However they are worded, all statements below give machine-learned estimates of the named method's results, not calculations or measurements. Some random noise has been added.

For the pair binding energy (neutral charge states, negative if unbound) for O at a site normally held by Ge directly beside a single Au atom replacing Si in SiGe, the surrogate HSE06 value is 1.5 eV.
The surrogate HSE06 number for the neutral binding energy (referenced to the two isolated neutral defects, positive if pairing is favoured) of the S_Si substitutional defect and Cr at an interstitial site in adjacent positions in the SiGe (F-43m) lattice is 0.6 eV.
Within the surrogate HSE06 approximation, the pair dissociation energy (energy needed to split the neutral pair into isolated neutral defects) for one Zr atom in an interstitial position next to one Te atom in place of a host Ge atom in Ge (Fd-3m) takes the value 1.12 eV.
With surrogate HSE06, the total neutral-cluster binding energy for a vacancy with one Ge and three N on neighbouring lattice sites in silicon is about 7.7 eV.
We consider a defect pair in SiGe (F-43m) with Sc at an interstitial site next to the vanadium-on-Ge substitution (remark: all defects neutral), for which the surrogate HSE06 binding energy is about 1.8 eV.
Note on the nearest-neighbour configuration of a single Sn atom replacing Ge and Mg occupying one Ge site in Ge: pairing energy (isolated neutral defects minus neutral pair, positive if bound) with surrogate HSE06 is 0.6 eV.
With exchange and correlation described by surrogate HSE06, the pairing energy (isolated neutral defects minus neutral pair, positive if bound) for Li on a host lattice site as a nearest neighbour of an extra Li atom between lattice sites in silicon is 2.2 eV.
Using surrogate HSE06, we find that the sequential binding energy (energy with which the preformed neutral cluster holds one further neutral interstitial) for Ge containing the W_i defect attached to a cluster of one Be substituted next to a vacancy is about 3.13 eV.
The surrogate HSE06 prediction for the defect-pair binding energy of the nearest-neighbour pair of Bi substituting for Ge and an extra B atom between lattice sites in Ge (remark: all defects neutral) is 0.5 eV.
Result for the B_i defect held at a vacancy whose nearest neighbours include two S in Ge (Fd-3m) (remark: all defects neutral), surrogate HSE06 level, incremental interstitial binding energy: 2.98 eV.
Next is Zn at an interstitial site and a single In atom replacing Ge on neighbouring sites in SiGe (F-43m) (remark: all defects neutral), where surrogate HSE06 puts the defect-pair binding energy at about 1.7 eV.
The surrogate HSE06 functional places the trapping energy (energy released when the neutral cluster binds one more neutral interstitial) for an extra Pt atom between lattice sites trapped by a single Sb2V defect in germanium at about 2.8 eV.
